Q: What does ML-r2SCAN meta-GGA give for B and Ir on each other's sites in Zn2B2P2Ir3Pd3 (space group Cc) (charge: 0)?
A: The energy to exchange two nearby atoms is 2.65 eV.

Q: What does ML-r2SCAN meta-GGA give for Mn and Sc on each other's sites in ScMn (space group Pm-3m) (charge: 0)?
A: The energy to exchange two nearby atoms is 1.26 eV.

Task: estimate the ML-r2SCAN meta-GGA result for the iridium–zirconium anti-site defect pair in Zr9Ir4Ni (space group No. 58) (charge: 0).
Answer: energy to exchange two nearby atoms 2.32 eV

Task: estimate the ML-r2SCAN meta-GGA result for the titanium–lithium anti-site defect pair in Li5TiP3 (space group No. 15) (charge: 0).
Answer: energy to exchange two nearby atoms 1.67 eV